# Estimates from a network trained on simulations

ML-r²SCAN, with HSE06's ε∞ run on Gd3Fe2NiBiO10 (Cmc21) finished: ε_s = 23.0